# Properties predicted by machine learning

[ML-r2SCAN] AsSb4S8 [F-43m]: R_min at the reflectivity dip = 30 %
[ML-r2SCAN+rVV10] hexagonal Pt2B(0001) on top of monoclinic HfS3(001): shortest interatomic distance across the interface = 2.4 Å
[ML-r2SCAN] orthorhombic Ca2Ge2Ni [Pbcm]: maximum local magnetic moment = 0.22 μ_B
[ML-r2SCAN] Ba6Mg8Al3In4Ga9 [Amm2]: minimum Drude plasma frequency over polarization directions = 1.8 eV
[ML-r2SCAN+rVV10] CsU2Se6 [P63/mmc]: magnetization = 0.13 T
[ML-r2SCAN] tetragonal Ge5HfNi [P4/mmm]: hyperbolic bandwidth = 0.00 eV
[ML-r2SCAN] tetragonal Co4HfIrTiZr2 [P4mm]: Fermi-level density of states = 0.44 per eV per atom
[ML-r2SCAN shifted to the HSE06 gap] monoclinic BaCaO4Sn [P21/m]: direct absorption onset at α = 10 μm⁻¹ = 5.4 eV
[ML-r2SCAN] Y21ScGa2Pt7Rh14 [P-3]: CIELAB lightness L* = 75
[ML-HSE06] MoSO4 [C2/c]: predicted smallest valence-to-conduction band separation at the same k-point = 1.9 eV
[ML-r2SCAN+rVV10] rhombohedral Ga2Sb3Sc2Sn5 [R-3]: average interband ε₂ between 800 and 2500 nm = 65
[ML-r2SCAN+SOC] tetragonal Al2Nd2O7Sr [I4/mmm]: spin-splitting coefficient α_CB = 0.000 eV Å
[ML-r2SCAN] Sm3NbO4S3 [Pna21]: ε_ionic = 14
[ML-r2SCAN] tetragonal InNi2Ti2 [P4/mbm]: ρλ along the worst axis = 35 ×10⁻¹⁶ Ω m²
[ML-r2SCAN] Sc4Ni2Pd [R-3m]: theoretical density = 5.3 g/cm3
[ML-r2SCAN] tetragonal Cu4In3NbY4 [I-4m2]: min. plasma freq. = 1.3 eV